Every entry in this file is a machine-learned estimate of what the listed functional would return, not a calculated or measured result. Some random noise has been added.

ML-estimated r2SCAN+rVV10 predicts the interfacial work of separation (both surfaces relaxed, impurity retained by the one that binds it more strongly) for the Ru(0001)/HfO2(001) (baddeleyite structure) interface after the addition of 6.3 atoms of N per square nanometre (remark: this method failed a lab check: a work of adhesion's change between two substrates) to be about 1.6 J/m2.
For an interstitial Cu atom attached to a vacancy whose nearest neighbours include three Se in germanium, we find the ML-estimated HSE06 neutral-interstitial binding energy to be 1.89 eV.
Estimated relaxed work of separation (impurity left on the energetically preferred surface) for the Pd(001)/rock salt-type MgO(110) interface after the addition of Al at an areal density of 10.7 nm^-2 (remark: this method failed a lab check: a work of adhesion's change between two substrates) (ML-estimated r2SCAN+rVV10): about 2.05 J/m².
Applied to Ni(111) deposited over P at a dose of 8.1e14 cm^-2 on baddeleyite-type ZrO2(111) (remark: not checked against measurements), ML-estimated r2SCAN gives the work of separation after relaxation as about 0.03 J/m2.
The separation energy per unit area (after relaxation, impurity kept on the side that minimizes the energy) obtained with ML-estimated r2SCAN+rVV10 for the Mg(0001)-on-B-ended ScB2(11-21) (aluminium diboride structure) interface carrying a sheet density of 7.2e14 Cl atoms per cm² (remark: this method has passed no lab check, and failed one on pairs that react) is 2.09 J/m².
Next is the Ta-on-Si substitution and the Cu_Ge substitutional defect on neighbouring sites in SiGe (F-43m), where ML-estimated HSE06 puts the neutral-pair binding energy (positive when the pair is more stable than its separate neutral parts) at about 2.1 eV.
In this work, the segregation energy per atom (most stable interface position minus a position inside the semiconductor) for the Mg_Si substitutional defect sitting between the K film and the Si(111) surface (remark: an idealized interface) at the ML-estimated r2SCAN level is -1.84 eV.
The ML-estimated HSE06 prediction for the complex binding energy (sum of the two neutral formation energies minus that of the neutral pair) of the nearest-neighbour pair of substitutional C on the Ge site and the Cu_Si substitutional defect in SiGe (F-43m) is 0.6 eV.
In the case of a defect pair in 4H-SiC with the H_i defect next to the Zr interstitial, the defect binding energy (pair and separate parts all uncharged, positive means bound) from ML-estimated HSE06 is 1.72 eV.
In ML-estimated HSE06, the capture energy (drop in energy on adding one neutral interstitial to the neutral cluster) associated with the Pt_i defect trapped by a single Bi4V defect in silicon is about 0.6 eV.
System: the Al(111)/C49-type HfSi2(101) interface after the addition of 2.0 O atoms per square nanometre (remark: not checked against measurements); functional: ML-estimated r2SCAN; relaxed work of separation (impurity left on the energetically preferred surface): 1.66 J/m².
